# Neural-network predictions for possibly hypothetical materials (not first-principles results)

Calculations on Gd3GaO6 (Cmc21) with ML-r2SCAN+rVV10 yield a m_h of 2.48 m0.

Calculations on SbCoF₅ (C2/c) with ML-r2SCAN+U (remark: without LO-TO splitting) yield a maximum zone-center phonon frequency (no LO-TO splitting) of 555 1/cm.

Calculations on Na2HfO3 (R-3m) with ML-r2SCAN meta-GGA (remark: without LO-TO splitting) yield a maximum zone-center phonon frequency (no LO-TO splitting) of 645 1/cm.

With ML-r2SCAN+rVV10, we obtain for P42/nmc HfO2(001) on P213 ZrOS(100) (remark: this method failed a lab check) a work of separation per unit area of 2.25 J m-2.